Within ML-r²SCANh, Ra<sub>9</sub>Mg<sub>3</sub>Nb<sub>4</sub>As<sub>2</sub>O<sub>27</sub> in C2/m, #12 (remark: without LO-TO splitting) is found to have a highest zone-center phonon frequency of 797 cm-1.
Within ML-r²SCAN+rVV10, Pm-3m TlBr(110) on P42/mnm TiO2(110) (remark: this method failed a lab check) is found to have a work of separation of 0.4 J/m².